Estimates for ideal, clean interfaces

- Pm-3m Cu3Au(110) on I4/mmm Hf3Te2(001): ML-r2SCAN+rVV10 interfacial work of separation 0.99 J m-2
- fcc Ag(110) on top of monoclinic BiVO4(11-1): ML-r2SCAN+rVV10 (remark: this method failed a lab check: work of separation) interfacial work of separation 0.79 J m-2
- P63/mmc Nb4AlC3(0001) on R-3m Y2C(0001): ML-r2SCAN+rVV10 interfacial work of separation 2.87 J m-2
- tetragonal Hf5Te4(110) on top of L12 ScRh3(100): ML-r2SCAN+rVV10 interfacial work of separation 2.83 J m-2